{"compound": "Ni(001)/CaCO₃(10−14) (calcite structure)", "method": "ML-r²SCAN+rVV10 with HSE06 band edges", "electron injection barrier [eV]": 3.57}
{"compound": "Ta(110)/Sb₂O₃(100) (valentinite structure)", "method": "ML-r²SCAN+rVV10 with HSE06 band edges", "electron injection barrier [eV]": 1.08}
{"compound": "CuZn(110)/TiO2-terminated BaTiO₃(001) (cubic perovskite structure)", "method": "ML-r²SCAN+rVV10 with HSE06 band edges", "electron injection barrier [eV]": 0.04}
{"compound": "Re(0001)/MgAl₂O₄(001) (spinel structure)", "method": "ML-r²SCAN+rVV10 with HSE06 band edges", "electron injection barrier [eV]": 3.29}
{"compound": "Pb(001)/BiOCl(001) (matlockite structure)", "method": "ML-r²SCAN+rVV10 with HSE06 band edges", "electron injection barrier [eV]": -0.15}
{"compound": "CuAu(101)/NaTaO₃(001) (orthorhombic perovskite structure)", "method": "ML-r²SCAN+rVV10 with HSE06 band edges", "electron injection barrier [eV]": 0.45}
{"compound": "Pt(001)/SiO₂(0001) (quartz structure)", "method": "ML-r²SCAN+rVV10 with HSE06 band edges", "electron injection barrier [eV]": 3.36}
{"compound": "CoAl(110) on BaO(110) (rock salt structure)", "method": "ML-r²SCAN+rVV10 with HSE06 band edges", "electron injection barrier [eV]": 0.60}